Surrogate-model predictions

La(001)/fluorite-structured ThO2(111) interface; ML-predicted r2SCAN+rVV10 (remark: this method failed a lab check: a work of adhesion's change between two substrates); work of separation: 1.28 J m-2
CuZn(110)/Al2O3(0001) (corundum type) interface; ML-predicted r2SCAN+rVV10 (remark: this method failed a lab check: a work of adhesion's change between two substrates); work of separation: 1.16 J m-2
tetragonal Zr9S2(001)/cubic ZrC(100) interface; ML-predicted r2SCAN+rVV10; work of separation: 2.7 J m-2
hexagonal Cd(0001)/C15 YRh2(110) interface; ML-predicted r2SCAN+rVV10; work of separation: 2.54 J m-2
cubic ZrIr3(100)/pyrite-type RuSe2(100) interface; ML-predicted r2SCAN+rVV10 (remark: this method failed a lab check: work of separation); work of separation: 2.7 J m-2
tetragonal V5Si3(100)/tetragonal CoPt(001) interface; ML-predicted r2SCAN+rVV10; work of separation: 4.99 J m-2
cubic ZrB12(110)/cubic Ir(110) interface; ML-predicted r2SCAN+rVV10; work of separation: 5.15 J m-2
cubic BaNbO3(110)/cubic NaF(100) interface; ML-predicted r2SCAN+rVV10 (remark: this method failed a lab check: work of separation); work of separation: 0.56 J m-2